These calculated values have been blurred a little, so none is exact.

At the approximate HSE level, the migration barrier (along [0 0 1]) for silver diffusing interstitially in titanium(IV) oxide (P42/mnm, tetragonal, rutile, singly positive) is 0.6 eV.
When manganese diffusing interstitially in hafnium(IV) silicate (I41/amd, tetragonal, zircon-type, net charge 0, unpaired electrons: 3) is treated with approximate HSE, the migration barrier (along [0 0 1]) is 0.19 eV.
Applied to Cr migration by the interstitial mechanism in Ga2O3 (C2/m, β-phase, charge +3, unpaired electrons: 3) (remark: In r2SCAN a form with the displaced host atom further from the guest, or the host further rearranged, lies up to 0.3 eV below the lowest compact form; By the program's test, r2SCAN's top is a crossing of two electronic states, and not a smooth saddle), approximate HSE gives the migration barrier (along [0 0 1]) as 1.05 eV.
For migration of the Fe_Ga–v_Ga pair in gallium mononitride (triply negative, unpaired electrons: 5), the approximate HSE migration barrier (within the (0 0 1) plane) is 2.27 eV.
With the approximate HSE functional, the migration barrier (within the (0 0 1) plane) for iron diffusing interstitially in carborundum (P63mc, hexagonal, 4H, net charge 0, unpaired electrons: 2) works out to 1.71 eV.
The migration barrier (within the (0 0 1) plane) obtained with approximate r²SCAN for Cu migration by the vacancy mechanism in TaN (P-6m2, WC-type, on Ta's site, paired with a vacancy of Ta) (remark: 2 of the search's elastic bands or relaxations gave no result, which could hide a lower path) is 2.9 eV.
Next is arsenic diffusing interstitially in lanthanum sesquioxide (P-3m1, trigonal, hexagonal, singly negative) (remark: The lowest form's or the saddle's largest moves, in the smaller cell and then in HSE06, add up to over 0.8 Å, so HSE06's value is less sure), where approximate HSE puts the migration barrier (within the (0 0 1) plane) at 0.79 eV.
